ML estimates (not simulated directly):

With ML-DFT-r2SCAN, we obtain for ordered CsPaSb0.25As1.75 (space group P6_3/mmc) a direction-averaged phonon thermal conductivity of the isotopically pure crystal at 300 K from the Boltzmann transport equation with r2SCAN of 1.8 W m⁻¹ K⁻¹.
Calculations on the (310) face of Sb2S3Au10 (space group C2/c) with ML-DFT-r2SCAN yield a surface formation energy of 0.5 J/m^2.
Calculations on PbSnO3/PbTiO3 on SrTiO3(001) with an ML model of a dielectric-dependent hybrid with spin–orbit coupling (remark: this method failed a lab check) yield a valence band offset ΔE_v (positive if lower in PbTiO3) of -0.5 eV.
Calculations on Nb2CaO4 (space group Pbcm) with ML-DFT-HSE06 yield an estimated bandgap energy of 2.0 eV.